| Crystal | Theory | Result |
|---|---|---|
| R32 Ga7Te10(01-12)/R-3m RbLuS2(0001) heterointerface | ML-r²SCAN+rVV10 with HSE06 band edges | valence band step from RbLuS2 to Ga7Te10 -0.5 eV |
| P-62m CaAgP(10-10)/I41/a CaWO4(001) heterointerface | ML-r²SCAN+rVV10 with HSE06 band edges | valence band step from CaWO4 to CaAgP 5.1 eV |
| I-4 ZnAl2Te4(100)/F-43m ZnS(100) heterointerface | ML-r²SCAN+rVV10 with HSE06 band edges | valence band step from ZnS to ZnAl2Te4 1.2 eV |
| Fm-3m CsH(100)/F-43m GaP(110) heterointerface | ML-r²SCAN+rVV10 with HSE06 band edges | valence band step from GaP to CsH 1.2 eV |
| F-43m GaP(110)/Fm-3m Li2Te(110) heterointerface | ML-r²SCAN+rVV10 with HSE06 band edges | valence band step from Li2Te to GaP 0.5 eV |
| P63mc PbI2(0001) [4H polytype] on F-43m ZnTe(110), fit 2 | ML-r²SCAN+rVV10 with HSE06 band edges | valence band step from ZnTe to PbI2 -1.2 eV |
| P213 FeSi(110) on I-42d ZnSnAs2(110) | ML-r²SCAN+rVV10 with HSE06 band edges | valence band step from ZnSnAs2 to FeSi 0.0 eV |
| I41/a NbO2(100)/P63/mmc InGaO3(0001) heterointerface | ML-r²SCAN+rVV10 with HSE06 band edges | valence band step from InGaO3 to NbO2 3.0 eV |